# ML estimates for possibly hypothetical materials

Task: estimate the ML-DFT (r2SCAN) result for Sc3AlSe6 (Cmc21) (temperature: 300).
Answer: κL (avg., isotopically pure, 300 K, r2SCAN-BTE) 1.74 W/mK

Task: estimate the ML-DFT (r2SCAN) result for Cs2SrSnO4 (I-4) (T/K = 300).
Answer: lattice thermal conductivity without isotope scattering 0.94 W/mK

Q: What does ML-r²SCAN+U give for Sr5Mn5Sb4O21 (P1) (at 300 K)?
A: The lattice thermal conductivity without isotope scattering is 2.65 W/mK.

Q: What does ML-DFT (r2SCAN) give for SrSn(BO3)2 (R-3) (T/K = 300)?
A: The lattice thermal conductivity without isotope scattering is 7.7 W/mK.

Q: What does ML-r²SCAN+rVV10 give for Mg11Al6P16 (P31c)?
A: The κL (avg., isotopically pure, 300 K, r2SCAN-BTE) is 2.94 W/mK.

Q: What does ML-DFT (r2SCAN) give for Y4HfPt2O12 (C2/m) (temperature: 300)?
A: The κL (avg., isotopically pure, 300 K, r2SCAN-BTE) is 12.0 W/mK.

Task: estimate the ML-DFT (r2SCAN) result for RbCuGeSe3 (P4cc) (temperature: 300).
Answer: κL (avg., isotopically pure, 300 K, r2SCAN-BTE) 0.50 W/mK

Q: What does ML-DFT (r2SCAN) give for Cu2ZnGeSe2S2 (Fmm2)?
A: The κL (avg., isotopically pure, 300 K, r2SCAN-BTE) is 7.1 W/mK.

Task: estimate the ML-r²SCAN+D4 result for ZrSn15S32 (R-3m).
Answer: κL (avg., isotopically pure, 300 K, r2SCAN-BTE) 5.9 W/mK

Q: What does ML-DFT (r2SCAN) give for Ca2OTe (C2/c)?
A: The κL (avg., isotopically pure, 300 K, r2SCAN-BTE) is 3.07 W/mK.

Task: estimate the ML-r²SCAN+rVV10 result for CaSrMgP2 (Cmc21).
Answer: κL (avg., isotopically pure, 300 K, r2SCAN-BTE) 3.5 W/mK

Q: What does ML-DFT (r2SCAN) give for InAlUO6 (P42nm) (T/K = 300)?
A: The lattice thermal conductivity without isotope scattering is 8.8 W/mK.

Task: estimate the ML-DFT (r2SCAN) result for CaPbCdO2Cl2 (Cm) (at 300 K).
Answer: lattice thermal conductivity without isotope scattering 1.70 W/mK

Q: What does ML-DFT (r2SCAN) give for Ba3TmAlV6W3O21 (P63)?
A: The κL (avg., isotopically pure, 300 K, r2SCAN-BTE) is 3.4 W/mK.

Q: What does ML-r²SCAN+rVV10 give for SnBS3 (P21/c)?
A: The κL (avg., isotopically pure, 300 K, r2SCAN-BTE) is 0.74 W/mK.

Task: estimate the ML-DFT (r2SCAN) result for Sr4Ti3MnO12 (P-31m) (temperature: 300).
Answer: κL (avg., isotopically pure, 300 K, r2SCAN-BTE) 5.0 W/mK